amorphous (Nb0.81Ta0.19)2O5 was studied in ML-r2SCAN with HSE06's shift (remark: a learned potential made the glass; this method failed a lab check), where its estimated Tauc gap equals 4.18 eV.
Within ML-r2SCAN with HSE06's shift, amorphous Ti49Nb28Mg16Al7 oxide (remark: a learned potential made the glass; this method failed a lab check) is found to have an estimated Tauc gap of 4.16 eV.
Within ML-r2SCAN with HSE06's shift, a-Si0.81B0.19O0.346N1.039 (remark: a learned potential made the glass; this method failed a lab check) is found to have an estimated Tauc gap of 4.63 eV.
amorphous Hf63Y37 oxynitride with 7% N was studied in ML-r2SCAN with HSE06's shift (remark: a learned potential made the glass; this method failed a lab check), where its estimated Tauc gap equals 4.46 eV.
amorphous Se-Te-Ge (36 at.% Te and 11 at.% Ge, balance Se) was studied in ML-r2SCAN with HSE06's shift (remark: a learned potential made the glass; this method failed a lab check), where its estimated Tauc gap equals 0.97 eV.
amorphous Ge-Se-Te-Sn (31 at.% Se, 24 at.% Te and 12 at.% Sn, balance Ge) was studied in ML-r2SCAN with HSE06's shift (remark: a learned potential made the glass; this method failed a lab check), where its estimated Tauc gap equals 0.65 eV.
amorphous aluminum magnesium silicon oxide (Al0.62Mg0.2Si0.18O1.49) was studied in ML-r2SCAN with HSE06's shift (remark: a learned potential made the glass; this method failed a lab check), where its estimated Tauc gap equals 5.54 eV.
amorphous Zr33Si31S36 was studied in ML-r2SCAN with HSE06's shift (remark: a learned potential made the glass; this method failed a lab check), where its estimated Tauc gap equals 2.18 eV.
Within ML-r2SCAN with HSE06's shift, amorphous Se-Ag-As (31 at.% Ag and 6 at.% As, balance Se) (remark: a learned potential made the glass; this method failed a lab check) is found to have an estimated Tauc gap of 0.74 eV.
amorphous boron lithium aluminum oxide (B0.63Li0.25Al0.12O1.25) was studied in ML-r2SCAN with HSE06's shift (remark: a learned potential made the glass; this method failed a lab check), where its estimated Tauc gap equals 7.32 eV.
amorphous Ge6S86Te8 was studied in ML-r2SCAN with HSE06's shift (remark: a learned potential made the glass; this method failed a lab check), where its estimated Tauc gap equals 1.88 eV.
amorphous zinc indium tungsten oxide (Zn0.55In0.29W0.16O1.465) was studied in ML-r2SCAN with HSE06's shift (remark: a learned potential made the glass; this method failed a lab check), where its estimated Tauc gap equals 3.13 eV.
Within ML-r2SCAN with HSE06's shift, amorphous Pb-Ge-Zn (45 at.% Ge and 8 at.% Zn, balance Pb) (remark: a learned potential made the glass; this method failed a lab check) is found to have an estimated Tauc gap of 0.68 eV.
amorphous Sb43Ge37Te20 was studied in ML-r2SCAN with HSE06's shift (remark: a learned potential made the glass; this method failed a lab check), where its estimated Tauc gap equals 0.27 eV.
amorphous Al76Nb16Sc8 oxide was studied in ML-r2SCAN with HSE06's shift (remark: a learned potential made the glass; this method failed a lab check), where its estimated Tauc gap equals 4.53 eV.
amorphous Te-Se-Sn (34 at.% Se and 16 at.% Sn, balance Te) was studied in ML-r2SCAN with HSE06's shift (remark: a learned potential made the glass; this method failed a lab check), where its estimated Tauc gap equals 0.64 eV.
Within ML-r2SCAN with HSE06's shift, amorphous Ni83Y17 oxynitride with 50% N (remark: a learned potential made the glass; this method failed a lab check) is found to have an estimated Tauc gap of 2.90 eV.
amorphous B69Cu24Al4Ge3 oxide was studied in ML-r2SCAN with HSE06's shift (remark: a learned potential made the glass; this method failed a lab check), where its estimated Tauc gap equals 4.81 eV.
amorphous Ge34Ag15Si26Se25 was studied in ML-r2SCAN with HSE06's shift (remark: a learned potential made the glass; this method failed a lab check), where its estimated Tauc gap equals 0.46 eV.
Within ML-r2SCAN with HSE06's shift, amorphous Si-Te-Ga-Ge (31 at.% Te, 21 at.% Ga and 13 at.% Ge, balance Si) (remark: a learned potential made the glass; this method failed a lab check) is found to have an estimated Tauc gap of 0.76 eV.
Within ML-r2SCAN with HSE06's shift, amorphous silicon boron aluminum oxide (Si0.38B0.35Al0.27O1.69) (remark: a learned potential made the glass; this method failed a lab check) is found to have an estimated Tauc gap of 7.10 eV.
amorphous Ge-Te-S-Sn (22 at.% Te, 16 at.% S and 9 at.% Sn, balance Ge) was studied in ML-r2SCAN with HSE06's shift (remark: a learned potential made the glass; this method failed a lab check), where its estimated Tauc gap equals 0.39 eV.
amorphous Te-Si-Ge-Ga (29 at.% Si, 13 at.% Ge and 10 at.% Ga, balance Te) was studied in ML-r2SCAN with HSE06's shift (remark: a learned potential made the glass; this method failed a lab check), where its estimated Tauc gap equals 0.94 eV.
Within ML-r2SCAN with HSE06's shift, amorphous Pb-Te-O (cation ratio Pb:Te = 89:11) (remark: a learned potential made the glass; this method failed a lab check) is found to have an estimated Tauc gap of 2.76 eV.
Within ML-r2SCAN with HSE06's shift, amorphous Zr52Si26Nb22 oxide (remark: a learned potential made the glass; this method failed a lab check) is found to have an estimated Tauc gap of 4.57 eV.
amorphous La41Ti40In19 oxide was studied in ML-r2SCAN with HSE06's shift (remark: a learned potential made the glass; this method failed a lab check), where its estimated Tauc gap equals 4.47 eV.
amorphous Ta56Y37Ti7 oxide was studied in ML-r2SCAN with HSE06's shift (remark: a learned potential made the glass; this method failed a lab check), where its estimated Tauc gap equals 4.68 eV.
amorphous Ge32In22Se46 was studied in ML-r2SCAN with HSE06's shift (remark: a learned potential made the glass; this method failed a lab check), where its estimated Tauc gap equals 0.55 eV.
amorphous indium tantalum tungsten gallium oxide (In0.69Ta0.15W0.1Ga0.06O1.8) was studied in ML-r2SCAN with HSE06's shift (remark: a learned potential made the glass; this method failed a lab check), where its estimated Tauc gap equals 3.38 eV.
Within ML-r2SCAN with HSE06's shift, amorphous Hf30.2La6.2O51.5N12.1 (remark: a learned potential made the glass; this method failed a lab check) is found to have an estimated Tauc gap of 3.95 eV.
amorphous As22Ga11S67 was studied in ML-r2SCAN with HSE06's shift (remark: a learned potential made the glass; this method failed a lab check), where its estimated Tauc gap equals 2.04 eV.
Within ML-r2SCAN with HSE06's shift, amorphous lanthanum tantalum silicon magnesium oxide (La0.56Ta0.3Si0.07Mg0.07O1.8) (remark: a learned potential made the glass; this method failed a lab check) is found to have an estimated Tauc gap of 5.21 eV.